Predictions of a model fitted to DFT for materials that may not exist (not first-principles results)

formula & symmetry & functional & conduction band spin splitting parameter αc [eV Å] \\
\hline
Sc2Ca2Sr10O15 & P21, #4 & ML-r2SCAN with spin–orbit coupling & 0.0504 \\
AgGa2O6As & C2/c, #15 & ML-r2SCAN with spin–orbit coupling & 0.0000 \\
LaSr3P3 & Pnma, #62 & ML-r2SCAN with spin–orbit coupling & 0.0000 \\
Na9Re2TcH18 & P-1 & ML-r2SCAN with spin–orbit coupling & 0.0000 \\
K6CoSi4AuS4 & P1, #1 & ML-r2SCAN with spin–orbit coupling & 0.0936 \\
RaBF4Cl & Pmn21, #31 & ML-r2SCAN with spin–orbit coupling & 0.0803 \\
Ga2LiKTl4F12 & R-3m, #166 & ML-r2SCAN with spin–orbit coupling & 0.0000 \\
Ca6Rb3Cs5Sb8 & Pccm, #49 & ML-r2SCAN with spin–orbit coupling & 0.0000 \\
NaNb2O8As & P21/c, #14 & ML-r2SCAN with spin–orbit coupling & 0.0000 \\
AlYBa2Te5 & P-1, #2 & ML-r2SCAN with spin–orbit coupling & 0.0000 \\
Ca5O4(ORb)2 & P-3m1 & ML-r2SCAN with spin–orbit coupling & 0.0000 \\
NiV2O2F8 & P-1 & ML-r2SCAN with spin–orbit coupling & 0.0000 \\
In2Ga2As2O9 & Pbam, #55 & ML-r2SCAN with spin–orbit coupling & 0.0000 \\
ScKCs2P2 & Ibam, #72 & ML-r2SCAN with spin–orbit coupling & 0.0000 \\
AgLa4LiO8 & Cmmm, #65 & ML-r2SCAN with spin–orbit coupling & 0.0000 \\
Lu2InLi3O6 & C2/m, #12 & ML-r2SCAN with spin–orbit coupling & 0.0000 \\
TiB4O2N4 & P-1, #2 & ML-r2SCAN with spin–orbit coupling & 0.0000 \\
Ca6P2RuBr3Cl6 & P-1, #2 & ML-r2SCAN with spin–orbit coupling & 0.0000 \\
CdAg2GeTe3S & Cm, #8 & ML-r2SCAN with spin–orbit coupling & 1.0163 \\
Mn6Na2O13 & C2/m, #12 & ML-r2SCAN with spin–orbit coupling & 0.0000 \\
Ag2SrBaSe2F2 & P4mm, #99 & ML-r2SCAN with spin–orbit coupling & 0.0889 \\
CuGeBr4 & C2/m, #12 & ML-r2SCAN with spin–orbit coupling & 0.0000 \\
Nb3LaO9 & P21/m, #11 & ML-r2SCAN with spin–orbit coupling & 0.0000 \\
BiZnCsSe3 & Cmcm, #63 & ML-r2SCAN with spin–orbit coupling & 0.0000 \\